Machine-learning estimates, not calculations

According to ML-predicted HSE06, Ga at a Si site next to Mg replacing a C atom in 4H-SiC (remark: shallow levels aren't counted) has an energy of the -2/-3 transition below the conduction band bottom of 0.12 eV.
At the ML-HSE06 level, the Si_Al-Al_i complex in wurtzite AlN (P63mc) (remark: shallow levels aren't counted) shows an energy of the +2/0 transition below the conduction band bottom of 1.36 eV.
At the ML-estimated HSE06 level, the La_Mg-O_i pair in periclase (MgO) (remark: shallow levels aren't counted) shows a E_C − ε(+2/+1) of 6.4 eV.
According to ML-estimated HSE06, a vacancy of In next to interstitial C in bixbyite In2O3 (remark: shallow levels aren't counted) has a ε(+1/-1) measured down from the conduction band edge of 0.39 eV.
At the surrogate HSE06 level, the Zr_Si substitutional defect with C on the N sublattice as its nearest neighbour in β-Si3N4 (remark: shallow levels aren't counted) shows a distance of the 0/-1 level below the conduction band of 3.91 eV.
At the ML-predicted HSE06 level, one N atom in place of a host O atom in the first coordination shell of the Si_O substitutional defect in θ-Al2O3 (remark: shallow levels aren't counted) shows a distance of the -1/-2 level below the conduction band of 1.16 eV.
At the ML-predicted HSE06 level, the Na_i defect and a vacant B site side by side in bulk hexagonal BN (remark: shallow levels aren't counted) shows a distance of the +1/0 level below the conduction band of 5.54 eV.
At the ML-HSE06 level, P at an O site next to a N interstitial in monoclinic HfO2 (remark: shallow levels aren't counted) shows a +6/+4 level below the conduction band minimum of 4.43 eV.